A fitted model's guesses:

P63/mmc Nb2GaC(0001) on I-42d CuBS2(101) / ML-r²SCAN+rVV10 (remark: this method failed a lab check) / W_sep: 2.92 J m-2
lanthanum(0001) (P6₃/mmc) on a Sr₄P₂O(101) (I4/mmm) substrate / ML-r²SCAN+rVV10 (remark: this method failed a lab check) / W_sep: 1.06 J m-2
ZrW₂(100) (Fd-3m) on a silicon(100) (Fd-3m) substrate, coincidence cell 4 / ML-r²SCAN+rVV10 (remark: this method failed a lab check) / W_sep: 4.56 J m-2
nickel disilicide (111) (Fm-3m) on a copper selenophosphate (010) (Pmn2₁) substrate / ML-r²SCAN+rVV10 (remark: this method failed a lab check) / W_sep: 1.00 J m-2
titanium nitride (100) (Fm-3m) on a CaCd₂Sb₂(0001) (P-3m1) substrate / ML-r²SCAN+rVV10 (remark: this method failed a lab check) / W_sep: 0.74 J m-2
ErAuSn(110) (F-43m) on an AlInP₂(112) (P-4m2) [zincblende (110)] substrate, coincidence cell 4 / ML-r²SCAN+rVV10 (remark: this method failed a lab check) / W_sep: 1.50 J m-2
vanadium(100) (Im-3m) on a molybdenum disulfide (0001) (P6₃/mmc) substrate / ML-r²SCAN+rVV10 (remark: this method failed a lab check) / W_sep: 2.24 J m-2
strontium fluoride (111) (Fm-3m) on a calcium cyanamide (11-20) (R-3m) substrate / ML-r²SCAN+rVV10 (remark: this method failed a lab check) / W_sep: 0.70 J m-2
platinum(110) (Fm-3m) on a cadmium sulfide (110) (F-43m) substrate / ML-r²SCAN+rVV10 (remark: this method failed a lab check) / W_sep: 2.02 J m-2
Ti₅Te₄(110) (I4/m) on a bismuth oxyselenide (112) (I4/mmm) substrate / ML-r²SCAN+rVV10 (remark: this method failed a lab check) / W_sep: 0.91 J m-2
Fm-3m Pt(111) on Fm-3m CaF2(111), fit 3 / ML-r²SCAN+rVV10 (remark: this method failed a lab check) / W_sep: 0.53 J m-2
ScPtSb(110) (F-43m) on a sodium sulfide (111) (Fm-3m) substrate / ML-r²SCAN+rVV10 (remark: this method failed a lab check) / W_sep: 0.62 J m-2
Fm-3m Co(111) on I4/mmm Ba3In2O6(001) / ML-r²SCAN+rVV10 (remark: this method failed a lab check) / W_sep: 1.16 J m-2
PtCoO₂(01-12) (R-3m) on an YGe₃(010) (Cmcm) substrate, coincidence cell 2 / ML-r²SCAN+rVV10 (remark: this method failed a lab check) / W_sep: 3.00 J m-2
Im-3m V(110) on Pnma YAlO3(100) / ML-r²SCAN+rVV10 (remark: this method failed a lab check) / W_sep: 2.35 J m-2
palladium silicide (10-10) (P-62m) on a ditungsten boride (001) (I4/mcm) substrate / ML-r²SCAN+rVV10 (remark: this method failed a lab check) / W_sep: 4.52 J m-2
lanthanum aluminate (0001) (R-3c) on a potassium bismuth sulfide (10-14) (R-3m) substrate / ML-r²SCAN+rVV10 (remark: this method failed a lab check) / W_sep: 0.73 J m-2
silica(001) (P4₁2₁2) on a Ti₅Te₄(110) (I4/m) substrate / ML-r²SCAN+rVV10 (remark: this method failed a lab check) / W_sep: 1.43 J m-2
Pnma Co2Si(101) on I-42m Cu2CdSnS4(001) / ML-r²SCAN+rVV10 (remark: this method failed a lab check) / W_sep: 2.01 J m-2
P42/mnm Bi2MgO6(110) on I-42d CuInSe2(110) / ML-r²SCAN+rVV10 (remark: this method failed a lab check) / W_sep: 1.58 J m-2
dicobalt boride (211) (I4/mcm) on a barium oxide (100) (Fm-3m) substrate / ML-r²SCAN+rVV10 (remark: this method failed a lab check) / W_sep: 1.15 J m-2
zirconia(001) (P4₂/nmc) on a BaCu₂O₂(112) (I4₁/amd) substrate / ML-r²SCAN+rVV10 (remark: this method failed a lab check) / W_sep: 1.31 J m-2
Ni₃Sn₄(100) (C2/m) on a SrAgP(10-14) (P6₃/mmc) substrate / ML-r²SCAN+rVV10 (remark: this method failed a lab check) / W_sep: 1.90 J m-2
trititanium aluminide (10-10) (P6₃/mmc) on a Cu₃VS₄(100) (P-43m) substrate, coincidence cell 2 / ML-r²SCAN+rVV10 (remark: this method failed a lab check) / W_sep: 2.48 J m-2
tungsten(110) (Im-3m) on a lanthanum bromide (10-11) (P6₃/m) substrate / ML-r²SCAN+rVV10 (remark: this method failed a lab check) / W_sep: 0.87 J m-2
P63mc MoN(11-20) on P63/mmc AgCoO2(0001) / ML-r²SCAN+rVV10 (remark: this method failed a lab check) / W_sep: 2.11 J m-2
aluminum fluoride (10-11) (R-3c) on an AgScSe₂(10-10) (P-3m1) substrate / ML-r²SCAN+rVV10 (remark: this method failed a lab check) / W_sep: 0.93 J m-2
indium monoselenide (0001) (P6₃/mmc) on a copper aluminum disulfide (110) (I-42d) substrate, coincidence cell 2 / ML-r²SCAN+rVV10 (remark: this method failed a lab check) / W_sep: 0.20 J m-2
germanium(111) (Fd-3m) on a Co₂Al₉(001) (P2₁/c) substrate / ML-r²SCAN+rVV10 (remark: this method failed a lab check) / W_sep: 2.33 J m-2
Ti₉Se₂(010) (Pbam) on an indium phosphate (011) (Cmcm) substrate / ML-r²SCAN+rVV10 (remark: this method failed a lab check) / W_sep: 2.28 J m-2
lead sulfide (110) (Fm-3m) on a copper selenophosphate (010) (Pmn2₁) substrate / ML-r²SCAN+rVV10 (remark: this method failed a lab check) / W_sep: 0.51 J m-2
gallium oxide (100) (C2/m) on a beryllium selenide (111)A (F-43m) substrate / ML-r²SCAN+rVV10 (remark: this method failed a lab check) / W_sep: 1.13 J m-2